At the ML-r2SCAN level, Cu3MnGa2Se6 (copper manganese gallium selenide) (Fdd2) shows a ΔE_f of -0.56 eV/atom.
According to ML-r2SCAN, Ta8Ni7B6 (R-3) has a bulk modulus B_0 of 258 GPa.
According to ML-r²SCAN+U+rVV10, Ba2UMoO6 (barium uranium molybdenum oxide) (Fm-3m) has an effective mass (holes) of 1.97 m_0.
At the ML-r²SCAN+rVV10 level, the (100) surface of MgSiO3 (P-1) shows an ionization potential (IP) of 7.32 eV.